compound  symmetry  functional  remark  result
interface between crystalline Hf3WN4 and Al2O3  -  ML-r2SCAN  a learned potential made the glass; this method failed a lab check  metal gate effective work function 4.87 eV
La(OH)3  P63/m, #176  ML-r2SCAN  -  CBM effective mass 0.65 mₑ
Hf2Si(211) (I4/mcm) on top of KO(110) (Cmce)  -  ML-r2SCAN+rVV10  this method failed a lab check  W_sep 2.60 J/m2
largely disordered PbZn on amorphous HfO2 with 7 O/nm² between them  -  ML-r2SCAN  a learned potential made the glass; this method failed a lab check  metal gate effective work function 4.68 eV